AuGa–N-terminated diamond(110) interface by ML-r2SCAN with HSE06 band edges (remark: this method failed a lab check) => φ<sub>Bn</sub> 2.24 eV
Gd<sub>5</sub>Si<sub>3</sub>–α-Ga<sub>2</sub>O<sub>3</sub>(0001) interface by ML-r2SCAN => specific interface energy γ<sub>i</sub> -4.75 J m⁻²
chalcopyrite MgGeAs<sub>2</sub>, Va<sub>Mg</sub> migration, ion charge: 2, path: the easiest by ML-r2SCAN on a learned potential's paths => migration energy 0.68 eV
Ca<sub>6</sub>Mg<sub>24</sub>Sc<sub>6</sub>Zn<sub>5</sub> [#123] by ML-r2SCAN => formation energy per atom -0.08 eV per atom
Ti<sub>5</sub>S<sub>4</sub> (321) surface [#87] by ML-PBEsol => electron work function 3.56 eV
La<sub>6</sub>Ru<sub>6</sub>PtRh<sub>2</sub>Au [#65] by ML-r2SCAN => compression modulus 119 GPa
amorphous Cu82Y18 oxide by ML-r2SCAN+rVV10 (remark: a learned potential made the glass) => ΔE<sub>form</sub> -1.67 eV per atom
ordered Rb<sub>0.25</sub>K<sub>0.75</sub>H [#139] by ML-TASK => predicted band gap 4.70 eV
ScPd<sub>3</sub>Sn (001) surface [#63] by ML-r2SCAN => E<sub>surf</sub> 1.26 J m⁻²
La<sub>4</sub>Mg<sub>3</sub>FeRu<sub>2</sub> [#157] by ML-r2SCAN => compression modulus 46.1 GPa
amorphous SiO<sub>2</sub>/HfO<sub>2</sub> with a mixed-oxide dipole layer (50% Gd, 50% Mg) by ML-r2SCAN (remark: a learned potential made the glass; this method failed a lab check; the HfO2 is largely crystalline) => gate threshold voltage shift -0.408 V
Hf3N4 [I-43d], interstitial N by ML-HSE06 (remark: further charges may be stable) => (+1/0) defect level above the top of the valence band 0.44 eV
CaAg<sub>2</sub>MnV<sub>2</sub>O<sub>8</sub> [#147], Va<sub>O</sub>[0] center, O-rich chemical potentials by ML-r2SCAN+U => E<sub>form</sub> 4.23 eV
amorphous tantalum aluminum silicon scandium oxide (Al/(Ta+Al+Si+Sc) = 0.21, Si/(Ta+Al+Si+Sc) = 0.18, Sc/(Ta+Al+Si+Sc) = 0.11) by ML-r2SCAN (remark: a learned potential made the glass) => energy of formation per atom -3.04 eV per atom
InAlTe<sub>3</sub> [#9], Ge<sub>Al</sub> center by ML-DD-RSH-CAM (remark: further charges may be stable) => (+1/0) defect level above the top of the valence band 0.90 eV
Ca<sub>3</sub>Y<sub>6</sub>Zn<sub>4</sub>Co<sub>2</sub>Pb<sub>3</sub> (11-20) surface [#186] by an ML model of the study of adsorption in HSE06 (starting from r2SCAN's structures) => E<sub>ad</sub> of H using HSE06 -0.99 eV
Al<sub>2</sub>Se<sub>3</sub> [#60], Va<sub>Se</sub> center, in the growth regime where the defect forms most readily by ML-r2SCAN with HSE06 band edges (remark: further charges may be stable) => formation energy ΔE<sub>f</sub> with the Fermi level at the center of the bandgap 1.56 eV
amorphous Si55Y32Al13 oxynitride with 26% N by ML-r2SCAN (remark: a learned potential made the glass) => energy of formation per atom -2.71 eV per atom
In<sub>x</sub>Ga<sub>1−x</sub>As (x = 0.8125)/In<sub>x</sub>Al<sub>1−x</sub>As (x = 0.375) heterojunction on InP(001) by ML-HSE06 + spin-orbit coupling (remark: this method failed a lab check) => band offset VBM(In<sub>0.8125</sub>Ga<sub>0.1875</sub>As) − VBM(In<sub>0.375</sub>Al<sub>0.625</sub>As) 0.37 eV
La<sub>4</sub>Sc<sub>2</sub>Sn<sub>2</sub>O<sub>11</sub> [#2], Va<sub>O</sub> migration, ion charge: -2, path: the easiest by ML-r2SCAN on a learned potential's paths => migration energy 0.71 eV
tantalum disilicide–zinc oxide (10-10) interface by ML-r2SCAN with HSE06 band edges (remark: this method failed a lab check) => φ<sub>Bn</sub> -0.16 eV
Y on ZnO(0001) by ML-r2SCAN => specific interface energy γ<sub>i</sub> -7.10 J m⁻²
CaMn<sub>2</sub>O<sub>4</sub> marokite by ML-r2SCAN+U and HSE06 => electronic contribution to the dielectric constant 4.68
KRa<sub>4</sub>AuS<sub>6</sub> [#63] by ML-r2SCAN => formation energy per atom -1.77 eV per atom
CdSe/Hg0.25Mg0.75S on ZnSe(001) by ML-HSE06 + spin-orbit coupling (remark: this method failed a lab check) => band offset CBM(Hg<sub>0.25</sub>Mg<sub>0.75</sub>S) − CBM(CdSe) 0.55 eV
Ba<sub>5</sub>Ca<sub>2</sub>MnMo<sub>6</sub>Ru<sub>2</sub> (012) surface [#6] by ML-r2SCAN => E<sub>surf</sub> 0.55 J m⁻²
SnBi8Se [I4], neutral Se vacancy, Se-rich by ML-r2SCAN+rVV10 => E<sub>form</sub> 1.85 eV
zircon-type scandium phosphate (100)/niobium(110) interface by ML-r2SCAN+rVV10 with HSE06 band edges => φ<sub>Bn</sub> 1.81 eV
Hf2ReO6 [P-1], (012) surface, from the bulk band edges by ML-HSE06 => E<sub>vac</sub> − E<sub>VBM</sub> 6.46 eV
Ga<sub>5</sub>PtFe<sub>4</sub> [#123] by ML-r2SCAN => predicted band gap 0.00 eV
CaLa<sub>2</sub>Pd<sub>2</sub> (01-18) surface [#148] by ML-r2SCAN => E<sub>surf</sub> 0.78 J m⁻²
delafossite-type copper aluminum oxide (01−12)/lead(001) interface by ML-r2SCAN+rVV10 with HSE06 band edges => φ<sub>Bn</sub> 1.44 eV